{"compound": "Be4 Mg1 O7 Sn1", "space_group": "No. 186", "system": "neutral oxygen monovacancy (VO), O-rich", "method": "ML-r²SCAN+rVV10", "formation energy [eV]": 5.71}